Estimates, from a fitted model

Columns: ML-estimated Young modulus [GPa]; ML-estimated rigidity [GPa]; ML-estimated highest phonon frequency [cm-1]; ML-estimated bulk modulus B [GPa]
DyInGe, 93 36 200 70
Co2AlB2, 294 120 790 201
Yb5Ni4As4, 109 41 230 99
C7H6N4In, 17.0 6.8 3400 11.7
TiCdSb2Pt2, 114 42 240 119
Zr2SiSn, 174 68 380 121
Eu2CN2O2, 101 38 1500 104
MnCoAu, 139 52 250 127
Hf0.4Mo0.6C, 425 180 700 292
Ta0.33Fe0.423Ho0.027Al0.22 (P63/mmc), 247 90 410 196
SrEu6O10, 156 60 550 142
Er2MgSi2, 154 65 350 84
LiTiCN, 213 90 1200 123
Mn0.27Ta0.73Sb, 140 56 240 103
K2AsS3, 19.9 7.8 430 15.9
Cs2Sb2PdSe6, 22.6 9 260 18.2
Y4Co2In0.97Ge3.96Si0.04, 141 56 270 94
Ti8N, 168 65 580 130
NaSi0.92Ge0.08, 30.4 13 480 25.2
SrLa2In2O7, 158 62 670 136
YbI2Sb2 (P-3m1), 30.7 12 180 24.3
Ni3PGa, 173 63 410 170
V0.7Ga0.3, 194 76 330 154
Ti0.9Ga0.1, 134 51 280 106